Q: What does ML-HSEsol give for Ag₂HgO₂ (P4₃2₁2, no. 96) (remark: without LO-TO splitting)?
A: The top optical phonon is 607 cm-1.

Q: What does ML-PBE0 give for BaBeDy₄O₈ (Pmc2₁, no. 26) (remark: without LO-TO splitting)?
A: The top optical phonon is 824 cm-1.

Q: What does ML-r2SCAN+U give for Sr₂Ca₂HfTi₂SnO₁₂ (R3̄, no. 148) (remark: without LO-TO splitting)?
A: The top optical phonon is 822 cm-1.

Task: estimate the ML-r²SCAN result for Ta3C2 (I4/mmm) (remark: without LO-TO splitting).
Answer: top optical phonon 678 cm-1

Task: estimate the ML-r2SCAN+rVV10 result for Mg₃Sb₂ (Pnma, no. 62) (remark: without LO-TO splitting).
Answer: top optical phonon 285 cm-1

Task: estimate the ML-r²SCAN result for InAlTeO₆ (P3̄1c, no. 163) (remark: without LO-TO splitting).
Answer: top optical phonon 775 cm-1

Task: estimate the ML-HSE06 result for LaPuS₃ (P2₁, no. 4) (remark: without LO-TO splitting).
Answer: top optical phonon 309 cm-1

Task: estimate the ML-r²SCAN result for Pm7EuTl2Rh7C7 (R3) (remark: without LO-TO splitting).
Answer: top optical phonon 908 cm-1

Task: estimate the ML-r²SCAN result for LiMgSb (P63mc) (remark: without LO-TO splitting).
Answer: top optical phonon 312 cm-1

Task: estimate the ML-r²SCAN result for CsLa(NH₂)₄ (Cc, no. 9) (remark: without LO-TO splitting).
Answer: top optical phonon 3605 cm-1

Q: What does ML-r²SCAN give for CdAl₄As₄S (R3m, no. 160) (remark: without LO-TO splitting)?
A: The top optical phonon is 423 cm-1.

Task: estimate the ML-r²SCAN result for Cl₂Co₂O₇ (P1̄, no. 2) (remark: without LO-TO splitting).
Answer: top optical phonon 1080 cm-1